ML-DFT-r2SCAN predicts that Fe6ScCo (space group P1) has a B/G ratio of 2.19.